At the ML-HSE06 level, Hf7O16Zr [I41/acd] shows an estimated band gap of 6.0 eV.

At the ML-HSE06+SOC level, the Cd0.4375Zn0.5625Se/Ga0.3125Al0.6875Sb heterojunction grown on GaAs0.4375Sb0.5625(110) (remark: this method failed a lab check) shows a valence band offset ΔE_v (positive if lower in the second layer) of -1.6 eV.

At the ML model of a dielectric-dependent hybrid+SOC level, the CaHfO3/K0.5Na0.5Ta0.75Nb0.25O3 heterojunction grown on AgTaO3(001) (remark: this method failed a lab check) shows a conduction band offset ΔE_c (positive if lower in the first layer) of -2.9 eV.

At the ML-r2SCAN level, Mn4NiPbN2 [P-6m2] shows an E_f of -0.3 eV atom⁻¹.

According to ML-HSE06, B3Ba4C9N9Ni2O15 [P1] has an optical dielectric constant of 3.0.

According to ML-r²SCAN+rVV10, a (010) slab of Ba3In4Mg3Te12 [P21/c] has an E_vac − E_VBM of 5.3 eV.

According to ML-r²SCAN with HSE06 band edges, AlN(0001) contacted by ZrZn (remark: this method failed a lab check) has a Schottky barrier Φ_n of 2.6 eV.

According to ML-PBEsol, a (11-1) slab of NbON (niobium oxynitride) [P21/c] has an E_vac − E_VBM of 6.4 eV.

At the ML-r2SCAN level, amorphous Ta78Mn22 oxide (remark: a learned potential made the glass) shows a static dielectric constant of 18.

At the ML-HSE06 level, Bi2F8Mg [C2/m] shows an optical dielectric constant of 2.7.

According to ML-r2SCAN, the (130) surface of La3Ni2Zn2 [Immm] has an E_vac − E_F of 2.9 eV.

According to ML-r2SCAN, Hf3In6N14Y4 [P63] has an E_f of -1.0 eV atom⁻¹.